# Approximate values from a learned model for possibly hypothetical materials

| crystal | space group | system | method | result |
|---|---|---|---|---|
| ZrNi4Sb2 | P4_2/mnm | (001)-oriented surface | ML-RPBE | E_ads(H) from RPBE -0.5 eV |
| ScAlSi | P-62m | (11-21)-oriented surface | an ML model of the study of adsorption in HSE06+D4 (starting from r²SCAN's structures) | HSE06+D4 adsorption energy of oxygen -2.4 eV |
| La6Zn5 | Immm | (100)-oriented surface | an ML model of the study of adsorption in HSE06 (starting from r²SCAN+rVV10's structures) | E_ads(S) from HSE06 -3.4 eV |
| CdSe | F-43m | (211) surface | ML-r²SCAN | energy of adsorption of COOH (r²SCAN meta-GGA) 0.4 eV |
| Hf2Ni2GaSb | I-42d | (110) surface | an ML model of the study of adsorption in HSE06 (starting from r²SCAN's structures) | ΔE_ads(NH3) at the HSE06 level -1.3 eV |
| Y7Pb3O2 | Cmmm | (010)-oriented surface | ML-RPBE | E_ads(O) from RPBE -1.6 eV |
| Y2Ni4CuP3 | P-4m2 | (100) surface | ML-RPBE | DFT-RPBE CO adsorption energy -1.6 eV |
| Er5Sb2 | Cmcm | (023)-oriented surface | ML-RPBE | DFT-RPBE CO adsorption energy -2.7 eV |
| SrV2O6 | C2/m | (10-1) surface | an ML model of the study of adsorption in HSE06 (starting from r²SCAN's structures) | ΔE_ads(HCOO) at the HSE06 level 0.3 eV |
| As9Te8 | P1 | (100)-oriented surface | ML-r²SCAN | r²SCAN adsorption energy of H 0.1 eV |
| Nb5N8 | Cmm2 | (021)-oriented surface | ML-RPBE | E_ads(O) from RPBE 0.5 eV |
| V3NiPt4 | Pmmm | (010) surface | an ML model of the study of adsorption in HSE06+D4 (starting from r²SCAN's structures) | energy of adsorption of OH from the D4-corrected HSE06 hybrid functional -1.1 eV |